Estimates, from a fitted model

Table. ML-estimated E_g [electronvolts].
Zn6Se5F2: 2.5
La4PtO7: 2.4
ordered K1.5Li0.5MoO4: 4.6
K2BaSnSe4: 2.5
SrCuSO: 1.4
Ba7Zn5Sn3S18: 2.7
Bi0.2Sb1.8O3: 3.0
Ca2CdSO6: 5.0
ZnHg2SO6: 3.5
AgNb2(P2O7)2: 2.8
Zn0.8Fe0.2S: 2.6
Rb2NaYbBr6: 3.1
Pm-3m Ag3SeBr: 0.8
Rb2CdSeSO6: 4.7
K2Sn(PS3)2: 2.6
ZnTeSe0.08O2.92: 3.8